Calculated results with some random noise added

We ran approximate DFT-r2SCAN on interstitial nitrogen diffusion in bulk 2H-tungsten disulphide (space group P6_3/mmc) (charge state -1) and found that its migration energy in the (0 0 1) plane is 2.69 eV. We ran approximate DFT-HSE06 on N on O's site next to Ti on Hf's site in HfSiO4 (space group I41/amd) and found that its binding energy for N_O^- + Ti_Hf^- -> (N_O-Ti_Hf)^2- (isolated defects minus complex) is -0.6 eV.